Estimates, from a fitted model

For each compound: ML-estimated enthalpy of formation [eV per atom]; ML-estimated linear expansion coefficient [10⁻⁶/K]; ML-estimated bulk modulus [gigapascals]; ML-estimated volume per atom [Å³]
Re0.25Ir0.75: -0.18 5.6 360 14.11
Y3O2: -2.53 11.3 110 17.70
GaLiF4: -3.07 16.0 57 10.82
TeS (P63/mmc, #194): 0.01 26.8 17 27.6
Fe1.0434Sn0.0666Te: -0.15 16.5 33 21.7
Cd6Cs9Sb7: -0.47 27.7 18 40.1
Fe6Sb5: -0.06 15.1 80 17.11
RuBi2O5: -1.24 11.6 80 13.94
BaSiSe3: -1.40 17.0 28 28.8
HgAs2: 0.02 17.7 35 24.6
LuSbO4: -2.67 7.1 170 12.15
P0.4Pd0.6: -0.54 13.8 150 14.51
NiLu: -0.44 13.6 90 18.71
CuCS3: -0.04 16.2 25 19.27
CaCo0.64Ni0.36Se2: -1.18 16.0 49 21.5
InCl3: -1.40 29.6 13 26.5
Ga3VO7: -2.24 6.4 120 11.84
Ba2As3RhF22: -2.64 21.4 21 14.65
ReAgS4: -0.32 14.1 41 19.81
CuLi6SeO7: -1.83 18.9 74 9.36
Ti2S3: -1.56 13.7 90 17.55
Rb3IO5: -1.32 31.8 29 19.59
Na3C: 0.25 39.9 18 26.5
Mn2C: -0.11 13.2 180 9.62